{"formula": "a-SiO2/a-HfO2 heterostructure with a ternary oxide interlayer of 50 cation% Ba and 50 cation% Ge", "xc": "ML-r2SCAN meta-GGA", "remark": "a learned potential made the glass; this method failed a lab check; the HfO2 is largely crystalline", "threshold shift [V]": -0.804}
{"formula": "Pd4CuCo", "sg": "C2/m", "xc": "ML-r2SCAN meta-GGA", "plasma frequency [eV]": 5.37}
{"formula": "orthorhombic La2Cu", "sg": "Fddd", "xc": "ML-r2SCAN+rVV10", "shear modulus [GPa]": 12.3}
{"formula": "orthorhombic CsAuNpS3", "sg": "Cmcm", "xc": "ML-r2SCAN+rVV10", "estimated band gap [eV]": 0.89}